Estimates, from a fitted model

# ML-estimated band gap [eV]; ML-estimated formation enthalpy [eV/atom]; ML-estimated average volume per atom [Å³/atom]
Ba0.3Ca1.7Al6O11 6.59, -3.48, 12.31
KGeAsSe5 1.81, -0.50, 28.3
Sr6Gd3Nb3In4O24 3.84, -3.03, 13.67
KIn2CuTe4 0.99, -0.55, 32.5
N0.2Y1.8CBr2 1.31, -1.60, 23.4
Mn3GeBr10 3.26, -1.02, 30.1
ZnH4NClO5 4.51, -0.73, 10.94
IrPb2Se6Zr 0.65, -0.70, 24.6
BaV2FeClO7 1.76, -2.43, 15.49
SnH5CI2.4Br0.6N2 1.72, -0.32, 20.2
Al0.6In0.4Se 1.92, -0.85, 25.9
InCuSe1.11S0.89 [I-42d, #122] 1.16, -0.56, 22.8
BaSn0.95Ti0.05As2O8 3.92, -2.01, 15.09
Cs2Ga0.44In1.56Cl6 2.84, -1.69, 32.6
Nd2Ru2N0.1O6.9 0.40, -2.42, 12.42
Li1.91Mn0.09O [Pn-3m, #224] 3.98, -1.99, 8.70